Estimated by a model fitted to DFT

the NbC(001) (rock salt type)–CuAu(101) interface was studied in ML-r2SCAN+rVV10 (remark: this method has passed no lab check, and failed one on pairs that react), where its separation work equals 1.95 J m-2. Within ML-r2SCAN+rVV10, hexagonal NiSb(10-10)/tetragonal CaGeN2(110) (remark: this method failed a lab check: work of separation) is found to have an ideal work of separation (W_sep) of 0.97 J m-2. Within ML-r2SCAN+rVV10, rhombohedral RbHoS2(0001)/tetragonal CuInSe2(101) is found to have an ideal work of separation (W_sep) of 0.24 J m-2. hexagonal WS2(0001)/cubic NaI(100) was studied in ML-r2SCAN+rVV10, where its ideal work of separation (W_sep) equals 0.22 J m-2. orthorhombic NbB(010)/rhombohedral PdCoO2(0001) was studied in ML-r2SCAN+rVV10, where its ideal work of separation (W_sep) equals 5.56 J m-2. Within ML-r2SCAN+rVV10, P21/m ZrTe3(001) on Fm-3m Rb2PtCl6(110) (remark: this method failed a lab check: work of separation) is found to have an ideal work of separation (W_sep) of 0.18 J m-2. Within ML-r2SCAN+rVV10, P63/mmc MnAs(10-10) on I-42m Cu2CdSnS4(001) (remark: this method failed a lab check: work of separation) is found to have an ideal work of separation (W_sep) of 0.63 J m-2. cubic LaSn3(111)/tetragonal Pd4Se(100) was studied in ML-r2SCAN+rVV10, where its ideal work of separation (W_sep) equals 3.04 J m-2. Within ML-r2SCAN+rVV10, the TaN-terminated Ta2N(−12−11) (ε-Fe2N type)–Ag(001) interface (remark: this method has passed no lab check, and failed one on pairs that react) is found to have a separation work of 2.68 J m-2. the Mo2C(111) (ζ-Fe2N type)–Sc(0001) interface was studied in ML-r2SCAN+rVV10 (remark: this method has passed no lab check, and failed one on pairs that react), where its separation work equals 3.91 J m-2. Fddd TiSi2(111) on Pnma PtGe(001) was studied in ML-r2SCAN+rVV10, where its ideal work of separation (W_sep) equals 2.24 J m-2. cubic LiTl(110)/cubic ZnSe(110) was studied in ML-r2SCAN+rVV10 (remark: this method failed a lab check: work of separation), where its ideal work of separation (W_sep) equals 0.73 J m-2.